AgGaS2(103) [I-42d] covered by Cd(0001) [P6_3/mmc] by ML-r2SCAN+rVV10 (remark: this method failed a lab check) → work of separation 0.9 J/m²
Ca3ThSi2O5 [Pnma], 300 K by ML-r2SCAN meta-GGA → isotopically pure lattice thermal conductivity 4 W/(m K)
AgMg2AlS4 [I-42m], neutral V_S, sulfur chemical potential at its upper limit by ML-r2SCAN meta-GGA → formation energy 3.7 eV
amorphous Te52Al48 oxide by ML-r2SCAN+rVV10 (remark: a learned potential made the glass) → formation energy -2.0 eV/atom
I4/mmm ZrH2(112) on R-3m LaCuO2(01-12) by ML-r2SCAN+rVV10 with HSE06 band edges (remark: this method failed a lab check) → electron barrier 0.9 eV
WPdSi4 [Cmce] by ML-r2SCAN meta-GGA → shear modulus 97 GPa
Fe4V18O51 [C2/m] by ML-HSE06 hybrid DFT → predicted band gap 2.6 eV
(0001) Fe2Sr3Si7 surface [P6_3/mmc] by ML-r2SCAN meta-GGA → work function 3.0 eV
amorphous Hf0.6La0.4Se1.54N0.17 on GaN by ML-r2SCAN with hybrid band edges (remark: a learned potential made the glass; this method failed a lab check) → electron barrier 0.9 eV
amorphous Ge35S30In23P12 oxide by ML-r2SCAN+rVV10 (remark: a learned potential made the glass) → formation energy -1.9 eV/atom
I4/m Nb5Se4(110) on P-1 In4Sn3O12(001) by ML-r2SCAN+rVV10 with HSE06 band edges (remark: this method failed a lab check) → electron barrier -0.5 eV
bilayer HfS2 by ML-r2SCAN+rVV10 (remark: this method failed a lab check) → work of separation 0.27 J/m²
non-crystalline Sn–Se–S (6 at.% Sn, 21 at.% Se and 73 at.% S) by ML-r2SCAN+rVV10 (remark: a learned potential made the glass) → formation energy 0.0 eV/atom
Ta6WN7 [P-6] by ML-r2SCAN meta-GGA → phonon-limited resistivity at 300 K 31 μΩ cm
CsRhF6 [C2/m] by ML-r2SCAN+rVV10 → hole mass 25 m_e
CaHBr(001) [P4/nmm]/Sb2S3(100) [Pnma] heterostructure by ML-r2SCAN+rVV10 with HSE06 band edges → valence offset (film less substrate) -1.5 eV
Mn2Ni [I4/mmm] by ML-GGA-PBEsol → phonon-limited resistivity at 300 K 20 μΩ cm
(10-14) Mg4P3 surface [R-3m] by ML-r2SCAN meta-GGA → work function 4.3 eV
Li2CuPO4 [P1] by ML-r2SCAN meta-GGA → electronic permittivity 3.0
Al2O3–largely disordered LaSc interface by ML-r2SCAN meta-GGA (remark: a learned potential made the glass; this method failed a lab check) → effective work function 3.3 eV
InAlAs (18.75% In)/AlPSb (62.5% Sb) interface on a (001) GaSb substrate by ML-HSE06 + SOC (remark: this method failed a lab check) → hole barrier from the first layer into the second -0.2 eV
(1 2 1) HgGa4Te3 surface [P2/c] by ML-r2SCAN+rVV10 → surface energy 0.4 J/m2
Lu3AgGeS7 [P6_3], 300 K by ML-r2SCAN meta-GGA → isotopically pure lattice thermal conductivity 1.2 W/(m K)
non-crystalline Si-Zr-O-N (cation ratio Si:Zr = 73:27, N/(N+O) = 0.26) by ML-r2SCAN with HSE06's shift (remark: a learned potential made the glass; this method failed a lab check) → predicted Tauc gap 4.2 eV